Approximate values from a learned model for known or invented materials (not calculations)

the strontium rhodium silicide Sr2Rh5Si4 (Fmmm, No. 69) was studied in ML-r2SCAN meta-GGA, where its DOS at the Fermi level equals 0.47 per eV per atom. Hf2TaMn3 (P63/mmc) was studied in ML-r2SCAN meta-GGA, where its DOS at the Fermi level equals 0.7 per eV per atom. Within ML-r2SCAN meta-GGA, the gallium tin selenide Ga4SnSe8 (R-3m, No. 166) is found to have a DOS at the Fermi level of 0.16 per eV per atom. Within ML-r2SCAN meta-GGA, Cu3NbAl8 (C2/m) is found to have a DOS at the Fermi level of 0.29 per eV per atom. Within ML-r2SCAN meta-GGA, Sr2Ir4Sn3Bi intermetallic (P-4m2, No. 115) is found to have a DOS at the Fermi level of 0.47 per eV per atom. Within ML-r2SCAN+rVV10, Rb5Ag12Cl26 (Cmmm) is found to have a DOS at the Fermi level of 0.30 per eV per atom. Within ML-r2SCAN meta-GGA, HfCoSn5 (P4bm) is found to have a DOS at the Fermi level of 0.40 per eV per atom. Within ML-r2SCAN meta-GGA, the platinum gold germanide Pt8AuGe5 (C2/m, No. 12) is found to have a DOS at the Fermi level of 0.30 per eV per atom. Within ML-r2SCAN meta-GGA, HfIn14Si21Pd14 (P-3, No. 147) is found to have a DOS at the Fermi level of 0.24 per eV per atom. NbCoZn (P-62m) was studied in ML-r2SCAN meta-GGA, where its DOS at the Fermi level equals 0.50 per eV per atom. Within ML-r2SCAN meta-GGA, Sr2Mg3In3Sn3 intermetallic (P31m, No. 157) is found to have a DOS at the Fermi level of 0.26 per eV per atom. Ta5Ni2Sn intermetallic (Fmmm, No. 69) was studied in ML-r2SCAN meta-GGA, where its DOS at the Fermi level equals 0.9 per eV per atom. Within ML-r2SCAN meta-GGA, Zr2Ti3Sn4 intermetallic (P2_1/c, No. 14) is found to have a DOS at the Fermi level of 0.64 per eV per atom. the calcium ruthenium bismuth germanide Ca3RuBi3Ge2 (P-62m, No. 189) was studied in ML-r2SCAN meta-GGA, where its DOS at the Fermi level equals 0.45 per eV per atom. the calcium magnesium boride Ca3Mg2B (Cmmm, No. 65) was studied in ML-r2SCAN meta-GGA, where its DOS at the Fermi level equals 0.64 per eV per atom. La3PdPt2 intermetallic (Cmmm, No. 65) was studied in ML-r2SCAN meta-GGA, where its DOS at the Fermi level equals 0.65 per eV per atom. VRu2Ir8 intermetallic (C2/m, No. 12) was studied in ML-r2SCAN meta-GGA, where its DOS at the Fermi level equals 0.9 per eV per atom. Within ML-r2SCAN meta-GGA, BaPt5Au7 intermetallic (Imm2, No. 44) is found to have a DOS at the Fermi level of 0.46 per eV per atom. Within ML-r2SCAN meta-GGA, LaAl2 (Fd-3m) is found to have a DOS at the Fermi level of 0.61 per eV per atom. IrCu3 intermetallic (Pmmn, No. 59) was studied in ML-r2SCAN meta-GGA, where its DOS at the Fermi level equals 0.55 per eV per atom. Within ML-r2SCAN meta-GGA, RhPt9PdTi5Sc4 (Pmm2, No. 25) is found to have a DOS at the Fermi level of 0.53 per eV per atom. Within ML-r2SCAN meta-GGA, RuIn4 (Im-3m) is found to have a DOS at the Fermi level of 0.58 per eV per atom. Within ML-r2SCAN meta-GGA, ZnNi6Ir2W8 (Pmmm) is found to have a DOS at the Fermi level of 0.54 per eV per atom. Cu8AgSb2 (C2/m) was studied in ML-r2SCAN meta-GGA, where its DOS at the Fermi level equals 0.27 per eV per atom.